Task: estimate the ML-r2SCAN+rVV10 result for amorphous Si54Al25La15Ti6 oxide (remark: a learned potential made the glass).
Answer: material density 3.22 g/cm³

Q: What does ML-r2SCAN give for Na₂CaMn₂GeCr₂O₁₂ (I4₁/acd)?
A: The estimated VBM–CBM gap is 0.64 eV.

Q: What does ML-HSE06 give for AuBaO₂ (P4/mmm)?
A: The estimated VBM–CBM gap is 0.00 eV.

Q: What does ML-r2SCAN give for a film of RuSc on amorphous Al₂O₃, with 4.5 interfacial O atoms per nm² (remark: a learned potential made the glass)?
A: The work of separation with slabs frozen at the interface geometry is 3.35 J m-2.

Q: What does ML-r2SCAN give for a (201̄)-oriented surface of Na₈Zn₁₅MgTe₄₀ (P1)?
A: The E_surf is 0.19 J m-2.

Task: estimate the ML-r2SCAN result for a (010)-oriented surface of Mo₂Al₂TiHf (Amm2).
Answer: work function φ 4.24 eV

Task: estimate the ML model of the study of adsorption in HSE06 (starting from r2SCAN's structures) result for the (001) surface of Ni4Sn3Si (P21/m).
Answer: OH adsorption energy (HSE06) 0.19 eV

Task: estimate the ML-HSE06 with spin–orbit coupling result for the interface of In₀.₁₈₇₅Al₀.₈₁₂₅Sb with In₀.₈₇₅Ga₀.₁₂₅Sb on a (001) In₀.₃₇₅Al₀.₆₂₅Sb substrate (remark: this method failed a lab check).
Answer: VBO (In₀.₁₈₇₅Al₀.₈₁₂₅Sb relative to In₀.₈₇₅Ga₀.₁₂₅Sb) -0.45 eV

Q: What does ML-HSE06 with spin–orbit coupling give for the interface of Al₀.₈₇₅Ga₀.₁₂₅As₀.₅Sb₀.₅ with InAs₀.₄₃₇₅P₀.₅₆₂₅ on a (001) InP substrate (remark: this method failed a lab check)?
A: The CBO (InAs₀.₄₃₇₅P₀.₅₆₂₅ relative to Al₀.₈₇₅Ga₀.₁₂₅As₀.₅Sb₀.₅) is -0.85 eV.

Q: What does ML-r2SCAN+rVV10 give for amorphous 51.3TeO₂·31.4HfO₂·12.6GeO₂·4.7Bi₂O₃ (remark: a learned potential made the glass)?
A: The formation energy E_f is -1.99 eV atom⁻¹.

Q: What does ML-HSE06 give for C₉H₆CoN₈Sn₂ (C2)?
A: The estimated VBM–CBM gap is 3.42 eV.

Task: estimate the ML-r2SCAN+U result for CrP2O6 (C2/c).
Answer: electron band mass 7.0 m_0

Q: What does ML-r2SCAN+rVV10 give for a (202̄1)-oriented surface of NiPu₃N₂ (P6₃/mmc)?
A: The E_surf is 1.47 J m-2.

Q: What does ML-r2SCAN+rVV10 give for the neutral V_Se defect in In₂YLaSe₄ (P2/m) (Se-rich growth conditions)?
A: The formation enthalpy is 4.01 eV.

Q: What does ML-r2SCAN+rVV10 give for YSi₂(001) [I4₁/amd] on top of AuSn(0001) [P6₃/mmc] (remark: this method failed a lab check)?
A: The work per unit area to separate the interface into two free surfaces is 2.16 J m-2.

Q: What does ML-r2SCAN with hybrid band edges give for the amorphous In₀.₉B₀.₁N–GaN interface (remark: a learned potential made the glass; this method failed a lab check)?
A: The CBO (In₀.₉B₀.₁N₁ relative to GaN) is -1.24 eV.

Q: What does ML-r2SCAN give for Rh₄Sc₃Y (P4/mmm)?
A: The estimated VBM–CBM gap is 0.00 eV.

Task: estimate the ML-r2SCAN with HSE06 band edges result for the Ru₂B₃/GaP(100) interface (remark: this method failed a lab check).
Answer: φBn 1.17 eV

Task: estimate the ML-r2SCAN+rVV10 result for a-Sb₁₈Se₄₇S₃₅ (remark: a learned potential made the glass).
Answer: elastic modulus (E) 14.8 GPa

Q: What does ML-r2SCAN give for PdCaEu (P2₁/c)?
A: The bulk modulus B0 is 33.2 GPa.

Q: What does ML-PBEsol give for Al₄Ti₅Y₃S₇ (I4/mmm)?
A: The bulk modulus B0 is 108 GPa.

Task: estimate the ML-RPBE result for a (110)-oriented surface of MnSrOS (Pnma).
Answer: DFT-RPBE adsorption energy E_ads of H 0.41 eV

Task: estimate the ML-r2SCAN, quasi-harmonic to first order result for MnS (P63/mmc).
Answer: r2SCAN-calculated average linear thermal expansivity at T = 300 K 15.1 ppm/°C

Q: What does ML-r2SCAN+rVV10 with HSE06 band edges give for P63/mmc C(0001) on Fm-3m HgF2(111) (remark: this method failed a lab check)?
A: The φBn is -0.05 eV.

Task: estimate the ML-r2SCAN result for a (101̄4)-oriented surface of MgLa₂GeO₆ (R3̄) (from the bulk band edges).
Answer: E_vac − E_VBM 6.72 eV

Task: estimate the ML-r2SCAN result for amorphous Co₄₆Fe₁₈Al₁₂B₂₄ alloy (remark: a learned potential made the glass).
Answer: material density 7.16 g/cm³

Task: estimate the ML-r2SCAN result for ZnAlBeGe₄As₅ (Cc).
Answer: bulk modulus B0 70 GPa

Q: What does ML-r2SCAN+rVV10 with HSE06 band edges give for C2/c Cu6Sn5(100) on R-3c Ba3W2O9(01-12) (remark: this method failed a lab check)?
A: The φBn is 1.16 eV.

Q: What does ML-HSE06 give for Ni₂CoZnAl₈O₁₆ (C2/c)?
A: The estimated VBM–CBM gap is 4.38 eV.

Q: What does ML-r2SCAN give for MgCaBaP₂ (Cmc2₁)?
A: The electronic part of the relative permittivity at the r²SCAN level is 7.45.

Task: estimate the ML model of a learned potential result for a-Ga₃₅Ge₂₂Si₆As₃₇.
Answer: mass density ρm 4.76 g/cm³

Task: estimate the ML-r2SCAN+rVV10 result for the (111) surface of Sr3AlSb2P (Cmce).
Answer: E_surf 0.69 J m-2